| compound | space group | case | method | remark | result |
|---|---|---|---|---|---|
| Ba$_4$SnTe$_3$ | P2/c | - | ML-r2SCAN | - | intrinsic resistivity at 300 K 75 μΩ cm |
| Ba$_6$Lu$_2$W$_3$O$_{18}$ | R$\bar{3}$m | - | ML-r2SCAN | without LO-TO splitting | ω$_{max}$(Γ) 866 cm-1 |
| 89Al$_2$O$_3$–11Ga$_2$O$_3$ glass (mol%) | - | - | ML-r2SCAN+rVV10 | a learned potential made the glass | E$_{form}$ -3.08 eV/atom |
| EuNbAl$_2$ZnNi$_2$N | Amm2 | - | ML-HSE06 | - | estimated energy band gap 0.00 eV |
| Hf in Ta at 600 K | - | - | ML-r2SCAN | - | free energy of solute segregation to grain boundaries -0.45 eV |
| bilayer SbBiO3 | - | - | ML-r2SCAN+rVV10 | this method failed a lab check | ideal work of separation 0.403 J m-2 |
| single-layer PtTe$_2$/WSi$_2$ (110) interface | - | - | ML-r2SCAN+rVV10 with HSE06 band edges | this method failed a lab check | φ$_{Bn}$ 0.83 eV |
| calcium dioxide (CaO$_2$) | P2$_1$/c | Ca vacancy ($\mathrm{V_{Ca}}$), in the growth that favours it most | ML-r2SCAN with HSE06 band edges | further charges may be stable | energy of defect formation with the Fermi level at the gap centre -0.23 eV |
| (11$\bar{2}$3)-oriented Ni$_3$GaSn$_2$ surface | R$\bar{3}$ | - | ML-r2SCAN | - | workfunction 4.53 eV |
| YRh$_2$Ge$_2$ | R$\bar{3}$m | - | ML-r2SCAN | - | intrinsic resistivity at 300 K 24.4 μΩ cm |
| (1 1 0)-oriented HfZn$_2$Ge$_2$ surface | Cmcm | - | an ML model of the study of adsorption in HSE06 (starting from r2SCAN's structures) | - | energy of adsorption of CO from the Heyd–Scuseria–Ernzerhof (HSE06) functional -1.03 eV |
| (NH$_4$)$_2$S$_2$O$_5$ | Pnma | - | ML-r2SCAN+rVV10 | - | effective hole mass 11.9 m_e |
| Er$_3$Sc$_2$Al$_4$ | P6$_3$/mcm | - | ML-r2SCAN | 4f levels left out | estimated energy band gap 0.00 eV |
| 62.1SiO$_2$–20.7K$_2$O–17.2Na$_2$O glass (mol%) | - | - | ML-r2SCAN+rVV10 | a learned potential made the glass | mass per unit volume 2.40 g/cm³ |
| single-layer phosphorene/Os (0001) interface | - | - | ML-r2SCAN+rVV10 | - | unrelaxed interfacial cleavage energy 3.72 J m-2 |
| Dy$_3$Mn$_2$Si$_3$ | Cmcm | - | ML-r2SCAN | - | shear modulus μ 66 GPa |
| 57.1SiO$_2$–40.8SrO–2P$_2$O$_5$ glass (mol%) | - | - | ML-r2SCAN+rVV10 | a learned potential made the glass | mass per unit volume 3.36 g/cm³ |
| TlSbF4 | C2/c | - | ML-r2SCAN+U and HSE06 | - | low-frequency dielectric constant 18.9 |
| AlOSeBr$_3$ | P2$_1$/c | - | ML-HSE06 | - | estimated energy band gap 3.21 eV |
| single-layer HfS$_2$/Au (111) interface | - | - | ML-r2SCAN+rVV10 | - | unrelaxed interfacial cleavage energy 0.53 J m-2 |
| 46Ta$_2$O$_5$–15.3Ga$_2$O$_3$–25.8GeO$_2$–12.9HfO$_2$ glass (mol%) | - | - | ML-r2SCAN | a learned potential made the glass | ε(0) 14.1 |
| ZnAlF$_7$ | Imma | - | ML-HSE06 | - | estimated energy band gap 3.57 eV |
| KTa0.5Sb0.5O3/K0.5Ag0.5Ta0.25Nb0.75O3 on AgSbO3(001) | - | - | an ML model of a dielectric-dependent hybrid + SOC | this method failed a lab check | conduction band offset of K$_{0.5}$Ag$_{0.5}$Ta$_{0.25}$Nb$_{0.75}$O$_3$ with respect to KTa$_{0.5}$Sb$_{0.5}$O$_3$ -1.75 eV |
| Ba3Y4O9 | P-31c | (10-10) surface | ML-r2SCAN | - | surface formation energy 1.01 J m-2 |
| Ag$_7$Te$_3$S | Cm | - | ML-r2SCAN+rVV10 | - | estimated energy band gap 0.00 eV |
| (1 0 $\bar{1}$)-oriented AgHgI$_3$ surface | P2$_1$/m | - | ML-r2SCAN+D4 | - | E$_{vac}$ − E$_{VBM}$ 6.04 eV |
| lanthanum calcium oxoborate (Ca$_4$LaO(BO$_3$)$_3$) | Cm | O interstitial ($\mathrm{O_{i}}$) | ML-HSE06 | further charges may be stable | (1+/0) defect level above the top of the valence band 0.45 eV |
| La$_5$RuGa$_2$ | Pm | - | ML-r2SCAN | - | Drude plasma energy ħΩ_p 1.90 eV |
| strontium titanium trioxide (SrTiO$_3$) | I4/mcm | (1 0 0) surface plane | ML-r2SCAN | - | E$_{vac}$ − E$_{VBM}$ 6.40 eV |
| CoNb$_3$(AsO$_4$)$_6$ | P1 | - | ML-r2SCAN+U | - | effective hole mass 16.1 m_e |
| In0.3125Ga0.6875As0.3125Sb0.6875/Zn0.3125Mg0.6875Se on InP(001) | - | - | ML-HSE06 + SOC | this method failed a lab check | conduction band offset of Zn$_{0.3125}$Mg$_{0.6875}$Se with respect to In$_{0.3125}$Ga$_{0.6875}$As$_{0.3125}$Sb$_{0.6875}$ 0.40 eV |
| (10$\bar{1}$0)-oriented Cr$_8$Ga$_6$Sn$_3$Au$_7$ surface | P$\bar{3}$m1 | - | ML-r2SCAN | - | workfunction 4.47 eV |